Li₆CdBi₅ [P2/m, no. 10]
functional: ML-r²SCAN+rVV10
volume: 22.6 Å³/atom

Y₄ZnPd₃ [P6̄m2, no. 187]
functional: ML-r²SCAN+rVV10
volume: 22.6 Å³/atom